Rough figures, taken from calculations and perturbed at random

We ran approximate HSE06 on Ti on Hf's site next to interstitial N in monoclinic HfO2 (space group P21/c) (remark: Ti_Hf–N_i can rearrange into a lower defect; N_i can rearrange into a lower defect) and found that its E_bind for neutral pair from neutral constituents (positive means attraction) is 0.08 eV.